We used a machine-learned model to estimate what the named method would give for every value below; these are not calculations or measurements. Some random noise has been added.

System: the Cr_i defect at an interface site in the WSi2/SiGe(110) stack (remark: an idealized interface); functional: ML-r2SCAN; dopant segregation energy (positive if the dopant prefers the semiconductor interior to every interface site): -1.5 eV.
Density functional theory with ML-r2SCAN puts the interfacial segregation energy for S occupying one Si site at the interface that Si(001) forms with Cr3Ga (remark: an idealized interface) at about -1.51 eV.
The value we adopt for the ML-HSE06 binding energy (drop in energy from two distant neutral defects to one neutral pair) of a single Ru interstitial and the Hf_i defect side by side in α-Al2O3 is about 1.5 eV.
For the pairwise binding energy of a defect pair in germanium with the Pd_i defect next to vanadium at an interstitial site (remark: all defects neutral), ML-HSE06 yields about 1.1 eV.
